Machine-learning estimates, not calculations

In(101)/YSi(111) (CrB type) was studied in ML-estimated r²SCAN+rVV10 (remark: this method has passed no lab check, and failed one on pairs that react), where its work of separation equals 1.35 J/m².
KErTe2(10-14) (R-3m) deposited on CuAlSe2(110) (I-42d) was studied in ML-estimated r²SCAN+rVV10, where its work of separation equals 0.46 J/m².
Within ML-estimated r²SCAN+rVV10, TiAlN2(110) (P4/mmm) [rock salt (100)] deposited on Ni3S2(01-12) (R32) is found to have a work of separation of 2 J/m².
Within ML-estimated r²SCAN+rVV10, HfB12(111) (Fm-3m) deposited on BeO(10-10) (P63mc) (remark: this method failed a lab check: work of separation) is found to have a work of separation of 1.94 J/m².
Mo2N(001) (I41/amd) deposited on NaNO3(11-20) (R-3c) was studied in ML-estimated r²SCAN+rVV10 (remark: this method failed a lab check: work of separation), where its work of separation equals 1.18 J/m².
R-3m Ti5Al2C3(0001) on Pnma BaCO3(001) was studied in ML-estimated r²SCAN+rVV10 (remark: this method failed a lab check: work of separation), where its work of separation equals 0.94 J/m².
Within ML-estimated r²SCAN+rVV10, CoSn2(100) (I4/mcm) deposited on GaTe(20-1) (C2/m) (remark: this method failed a lab check: work of separation) is found to have a work of separation of 0.36 J/m².
Hf(0001) on Ti-ended Ti2AlN(0001) (211 MAX structure) was studied in ML-estimated r²SCAN+rVV10 (remark: this method has passed no lab check, and failed one on pairs that react), where its work of separation equals 4.43 J/m².